These calculated values have been blurred a little, so none is exact

compound  system  theory  remark  depth of the 0/-1 level below the CBM [eV]
wurtzite GaN  In on Ga's site next to a vacancy of Ga  approximate HSE06  In_Ga–v_Ga can rearrange into a lower defect  1.89